Estimates, from a fitted model

# ML-estimated static dielectric constant; ML-estimated heat of formation [eV/atom]; ML-estimated coefficient of thermal conductivity [W m⁻¹ K⁻¹]
IS₇Sb₅ = 74, -0.29, 0.9
Ba₂LaS₆Sb = 22, -1.72, 0.65
B₂K₂O₁₀TeTm₂ = 12, -2.73, 1.7
AsFO₂ = 7.3, -1.60, 5.9
As₃KO₁₂S₂ = 9, -1.53, 2.0
ytterbium manganese arsenide (YbMn₂As₂) = 15, -0.81, 4.4
H₃LiS₂ = 4.8, -0.54, 3.3
Ba₂ErO₆P = 17, -3.39, 2.9
Br₆CoSb = 6.4, -0.61, 0.8
Ca0.97Zn0.03Se = 10, -2.26, 6.5
Na3InSe3 = 9, -1.09, 1.1
yttrium zirconium oxide (Y₂ZrO₅) = 15, -3.90, 4.3
As₃Co₂F₇O₆ = 6.2, -1.84, 2.4
zirconium tantalum copper oxide (ZrTa₂CuO₈) = 30, -2.88, 2.5
Ba₂Bi₅ClO₉ = 20, -1.74, 1.0
lithium strontium tantalum oxide (LiSrTaO₄) = 23, -3.10, 2.1
AsTe₃Tl₃ = 31, -0.22, 0.37
potassium nickel fluoride (K₃NiF₅) = 5.7, -2.78, 2.8
SrSi(SnO3)3 = 11, -2.43, 2.7
holmium phosphide (HoP₂) = 19, -1.18, 3.2
manganese fluoride (MnF₄) = 5.5, -2.33, 2.7
GeO₄Pt (Pbcn) = 13, -1.24, 18
Cl₂MgO₆ = 5.0, -0.68, 2.5
Pb₁.₉₉Sr₀.₀₁PtSbO₆.₅ = 34, -1.24, 2.2
Ba₂O₆SbTm = 19, -3.07, 3.8
LaO₄Sb = 15, -2.67, 3.8
Gd2ReCoO6 = 18, -2.68, 2.8
bismuth yttrium vanadium oxide (Bi₀.₉Y₀.₁VO₄) = 34, -2.06, 1.7
calcium magnesium molybdenum oxide (Ca₂MgMoO₆) = 20, -2.89, 3.3
AsCaNbO₂ = 32, -2.34, 2.8
Ti0.61Sn0.39PbO3 = 679, -2.16, 2.0
Ba₄FeO₈Sb = 19, -2.60, 1.6